Calculated results with some random noise added

monoclinic hafnium oxide in P2_1/c, indium–sulfur complex (In_Hf–S_O) by approximate DFT-HSE06 (remark: In_Hf–S_O(+5) can rearrange into a lower defect; In_Hf–S_O(+5) may not be converged; a level of In_Hf–S_O may be missing) -> (5+/3+) CTL above the VBM 1.46 eV